Surrogate-model predictions

We ran ML-estimated r2SCAN+rVV10 on F-43m ZnS(100) grown on Cmc21 K2S3(010) and found that its ideal work of separation (W_sep) is 0.8 J m-2.